Input parameters for AuGe2: ML-estimated formation energy = -0.08 eV/atom
EuHfMn2O7 (europium hafnium manganese oxide) is known to have a room-temperature ML-estimated formation enthalpy of -2.9 eV/at..
Re: ML-estimated formation enthalpy of monoclinic Ag3WN3 (silver tungsten nitride) [Cc]
It's 0.15 eV/atom.
The ML-estimated formation enthalpy of Bi2Se0.24Te2.76 lies near -0.17 eV/atom.
Parameter used for Al4Ge3 (aluminum germanide) — ML-estimated enthalpy of formation: -0.04 eV/atom
In addition, the ML-estimated formation enthalpy of Ir2MnSi (iridium manganese silicide) is -0.56 eV/atom.
Typical ML-estimated energy of formation of Yb5Sr3 intermetallic: -0.09 eV/atom
Answer: the room-temperature ML-estimated formation enthalpy of Sn2Zn17 intermetallic is -0.05 eV/atom.
Assume the ML-estimated enthalpy of formation from the elements of Mn2S0.457N0.457 is -0.47 eV per atom.
The ML-estimated enthalpy of formation of CaO5PbSi is of order -2.45 eV/atom.
The ML-estimated enthalpy of formation of Li0.1Cu0.9AsH4O5.5 has a value of -1.20 eV/atom.
So the ML-estimated formation energy of CoAl6 intermetallic is -0.21 eV atom⁻¹.